The numbers that follow are not calculations or measurements: all are machine-learned estimates of what the specified method would give. Some random noise has been added.

The ML-estimated DFT-HSE06 complex binding energy for neutral defects (energy released on pairing) for Cl at the O position complexed with the Ag interstitial (Cl_O–Ag_i) in α-SnO is 0.08 eV.
With exchange and correlation described by ML-estimated DFT-HSE06, the trapping energy (energy released when the neutral cluster binds one more neutral interstitial) for diamond-cubic Ge (Fd-3m) containing Ta at an interstitial site attached to a vacancy whose nearest neighbours include one Sn is about 3.0 eV.
For an interface holding C at 5.5 atoms per nm² between Co (0001) and WO3 (001) (monoclinic tungsten trioxide type) (remark: this method failed a lab check: a work of adhesion's change between two substrates), the work of separation after relaxation at the ML-estimated r2SCAN+rVV10 level of theory is about 0.71 J m-2.
The ML-estimated DFT-r2SCAN value of the interfacial segregation energy (energy at the preferred interface site, taking the semiconductor interior as zero) for one Al atom in place of a host Si atom at the interface that Si (100) forms with Pb (remark: an idealized interface) is about -1.35 eV.
The short answer is that the ML-estimated DFT-HSE06 binding energy (positive if they attract) (between neutral defects) for the (Alᵢ + Agᵢ) complex in α-Ge is 1.0 eV.
The interfacial dopant segregation energy that ML-estimated DFT-r2SCAN assigns to WGe2 (MoSi2 type) on Si (111) with C substituting for Si at the interface (remark: an idealized interface) is -0.3 eV.
System: one Ni atom in an interstitial position at an interface site in the Ti2AlN/Si (100) stack (remark: an idealized interface); functional: ML-estimated DFT-r2SCAN; interface segregation energy (referenced to the dopant inside the semiconductor, negative if the best interface site attracts it): -1.2 eV.
Within the ML-estimated DFT-r2SCAN approximation, the interface segregation energy (referenced to the dopant inside the semiconductor, negative if the best interface site attracts it) for an interface between Nb3Ir and Si (111) containing In on a host lattice site (remark: an idealized interface) takes the value about -1.5 eV.
For the vacancy-dopant cluster binding energy (amount by which the neutral cluster lies below all its isolated neutral parts) of a vacancy with two B and one Mg on neighbouring lattice sites in α-Ge, ML-estimated DFT-HSE06 yields 1.6 eV.
With the ML-estimated DFT-r2SCAN functional, the interface segregation energy for the Mn_i defect at the NiGe/Si (100) interface (remark: an idealized interface) works out to about -1.77 eV.
[ML-estimated DFT-HSE06] The trap binding energy (last interstitial only, all species neutral, positive if trapped) for Ge containing an extra N atom between lattice sites attached to a dopant-vacancy complex of composition Ga2V is 4.05 eV.
